These calculated values have been blurred a little, so none is exact

compound & system & method & remark & thermodynamic -1/-2 level above the valence band [eV] \\
\hline
3C-SiC & nearest-neighbor pair of a V_Si vacancy and a boron atom occupying a silicon site & approximate HSE06 & B_Si–v_Si can rearrange into a lower defect & 2.14 \\